These calculated values have been blurred a little, so none is exact

According to approximate r2SCAN, Zn migration by the interstitial mechanism in SiC in P63mc (4H, charge +2) has a migration barrier (within the (0 0 1) plane) of 1.29 eV.

At the approximate HSE06 level, diffusing Be interstitials in the +2 charge state in ZrSiO4 in I41/amd (zircon-type) shows a rate-limiting migration barrier (along [0 0 1]) of 0.56 eV.

At the approximate r2SCAN level, interstitially diffusing Co [+1] in MoS2 in P63/mmc (bulk 2H, unpaired electrons: 2) shows a rate-limiting migration barrier (within the (0 0 1) plane) of 1.07 eV.

At the approximate r²SCAN level, vanadium migration by the interstitial mechanism in AlN in P63mc (wurtzite, charge +2, unpaired electrons: 3) (remark: r2SCAN's barrier changed by +0.47 eV from the smaller supercell to the larger, so it may not be converged in the cell's size) shows a migration energy in the (0 0 1) plane of 2.78 eV.

At the approximate r2SCAN level, Ti(i) in charge state +2 in Si3N4 in P63/m (β-phase, unpaired electrons: 2) shows a long-range migration barrier (along [0 0 1]) of 0.66 eV.

According to approximate r2SCAN, interstitial Ti atoms in charge state +4 in ZrO2 in P21/c (monoclinic) has a diffusion barrier (along [1 0 1]) of 1.79 eV.

At the approximate r2SCAN level, O-site C with an adjacent O vacancy [0] in GeO2 in P3121 (α-quartz, unpaired electrons: 2) shows a migration barrier (in all three dimensions) of 2.63 eV.

According to approximate r2SCAN, Sn_Au with a neighbouring V_Au in fcc Au has a migration barrier (in all three dimensions) of 0.66 eV.